crystal & method & remark & ε(0) \\
\hline
amorphous BCN (atomic ratio B:C:N = 24:41:35, ρ = 3.587 g/cm³) & ML-r²SCAN & a learned potential made the glass & 8.8 \\
amorphous GeSbTe (atomic ratio Ge:Sb:Te = 7:37:56) & ML-r²SCAN & a learned potential made the glass & 41.3 \\
amorphous Si–Ta–Zr–La–O (11.2 at.% Si, 11.2 at.% Ta, 6.7 at.% Zr, 2.9 at.% La and 68.1 at.% O) & ML-r²SCAN & a learned potential made the glass & 12.7 \\
amorphous Al87Ta13 oxide & ML-r²SCAN & a learned potential made the glass & 9.9 \\
amorphous Al89Cu11 oxide & ML-r²SCAN & a learned potential made the glass & 9.0 \\
amorphous Ge–Si–O (29.3 at.% Ge, 4 at.% Si and 66.7 at.% O) & ML-r²SCAN & a learned potential made the glass & 5.35 \\
amorphous In–Ga–Al–Sn–O (13.3 at.% In, 12.5 at.% Ga, 8.6 at.% Al, 4.7 at.% Sn and 60.9 at.% O) & ML-r²SCAN & a learned potential made the glass & 12.8 \\
amorphous Si82Zr18 oxynitride with 16% N & ML-r²SCAN & a learned potential made the glass & 6.28 \\
amorphous Mg–B–Sn–W–O (25.5 at.% Mg, 6.3 at.% B, 6.7 at.% Sn, 3.3 at.% W and 58.2 at.% O) & ML-r²SCAN & a learned potential made the glass & 11.1 \\
amorphous GeTeSe (atomic ratio Ge:Te:Se = 61:26:13) & ML-r²SCAN & a learned potential made the glass & 26.2 \\
amorphous Hf–B–Si–O–N (18.9 at.% Hf, 9.8 at.% B, 9.1 at.% Si, 44.7 at.% O and 17.4 at.% N) & ML-r²SCAN & a learned potential made the glass & 12.6 \\
amorphous AsSbSe (atomic ratio As:Sb:Se = 15:27:58) & ML-r²SCAN & a learned potential made the glass & 21.4 \\